Approximate values: calculated results with some random noise added.

In the approximate r2SCAN description of vacancy-mediated zirconium diffusion on the tantalum sublattice in bcc tantalum metal, the highest saddle-point energy for solute jumps is about 0.69 eV.
With exchange and correlation described by approximate r2SCAN, the highest saddle-point energy for solute jumps for vacancy-mediated germanium diffusion on the silicon sublattice in fluorite-type nickel disilicide is about 1.07 eV.
What does approximate r2SCAN give for the highest saddle-point energy for solute jumps of vacancy-mediated zinc diffusion on the silver sublattice in fcc elemental silver? 0.49 eV.
For the highest saddle-point energy for solute jumps for vacancy-mediated nitrogen diffusion on the phosphorus sublattice in zinc-blende indium(III) phosphide (singly positive), the approximate HSE06 value is about 2.53 eV.
We consider vacancy-mediated silicon diffusion on the titanium sublattice in rutile titania (net charge -4), for which the approximate r2SCAN highest saddle-point energy for solute jumps is 1.56 eV.
Approximate HSE06 predicts the highest saddle-point energy for solute jumps for vacancy-mediated titanium diffusion on the zinc sublattice in zinc-blende ZnTe (net charge 0) to be about 1.43 eV.
The short answer is that the approximate HSE06 highest saddle-point energy for solute jumps for vacancy-mediated carbon diffusion on the oxygen sublattice in wurtzite zinc(II) oxide (net charge 0) is 1.06 eV.
With the approximate HSE06 functional, the highest saddle-point energy for solute jumps for vacancy-mediated hafnium diffusion on the gallium sublattice in zinc-blende gallium(III) arsenide (doubly negative) works out to about 0.3 eV.
Approximate r2SCAN puts the highest saddle-point energy for solute jumps for vacancy-mediated fluorine diffusion on the oxygen sublattice in zircon-type hafnium orthosilicate (triply positive) (remark: The guest and the vacancy have formal charges of one sign, so they may repel, and be kept together only by the definition; The r2SCAN search in 324 sites also met a path whose top is at only about 1.7 eV) at 2.9 eV.
Modelling vacancy-mediated tantalum diffusion on the nickel sublattice in fluorite-type nickel disilicide (remark: In r2SCAN the search met a form with two or more host atoms on other elements' sites, 1.7 eV under the path's top) with approximate r2SCAN, one finds that the highest saddle-point energy for solute jumps is 2.70 eV.
The approximate HSE06 highest saddle-point energy for solute jumps for vacancy-mediated zinc diffusion on the boron sublattice in zinc-blende boron arsenide (net charge -4) (remark: The guest and the vacancy have formal charges of one sign, so they may repel, and be kept together only by the definition; In r2SCAN a form with the empty site further from the guest, or the host further rearranged, lies up to 0.2 eV below the lowest compact form; The r2SCAN search in 216 sites also met a path whose top is at only about 3.1 eV) is 1.85 eV.
